Neural-network predictions (not first-principles results):

[ML-r2SCAN+rVV10] Sc13Mn15N29 (Cm): bulk modulus = 193 GPa
[ML-r²SCAN] CaNbReO₇ (#148): bulk modulus = 32.1 GPa
[ML-r²SCAN] Sn₆Ge₃Ir₃Pd₅Pt₅ (#109): bulk modulus = 162 GPa
[ML-r2SCAN+rVV10] Sr₂AgZn₃ (#8): bulk modulus = 42.4 GPa
[ML-r2SCAN+rVV10] Li₂HgCl₄ (#227): bulk modulus = 34.2 GPa
[ML-r2SCAN+rVV10] Sr₄HfSi₄O₁₄·5H₂O (#1): bulk modulus = 75 GPa
[ML-GGA-PBEsol] NbNi₄Pd (#216): bulk modulus = 243 GPa
[ML-r²SCAN] TiNbZnAl (#216): bulk modulus = 139 GPa